Machine-learned estimates follow: all values approximate what the named method would give, and none is a calculation or measurement. Some random noise has been added.

In the ML-estimated r²SCAN+rVV10 description of Cd (0001) in contact with MoSi2 (110) across an interface containing 7.6 atoms/nm² of H (remark: this method has passed no lab check, and failed one on pairs that react), the relaxed film-substrate work of separation is about 0.9 J/m^2.
The ML-estimated HSE data give the Eb (energy cost of separating the pair) for neutral defects for an iron interstitial defect neighboring an iron interstitial defect in baddeleyite (ZrO2) as 0.9 eV.
Note that the ML-estimated r²SCAN energy of segregation (dopant at the optimal interface site minus dopant in the semiconductor) for an interstitial W atom at the NbGe2/Si (110) interface (remark: an idealized interface) is about -2.4 eV.
The entry for a vacancy of Sn next to interstitial H in alpha-SnO (P4/nmm) records the ML-estimated HSE binding energy (positive if bound) for neutral defects as 1.67 eV.
As for interstitial F located at the Si (100)/Au3Cu (relaxed from COD 1510492) boundary (remark: an idealized interface), the segregation energy with ML-estimated r²SCAN comes out at about -0.66 eV.
Q: What is the ML-estimated HSE binding energy E_b (energy released on pairing) for neutral pair from neutral constituents for Re on Si's site next to interstitial Sc in 3C-SiC (F-43m)? A: 2.5 eV.
With exchange and correlation described by ML-estimated r²SCAN+rVV10, the impurity-modified work of separation for the Ag (001)-on-tetragonal zirconia-structured ZrO2 (101) interface carrying 2.9 atoms of B per square nanometre (remark: this method failed a lab check: a work of adhesion's change between two substrates) is about 0.8 J/m^2.
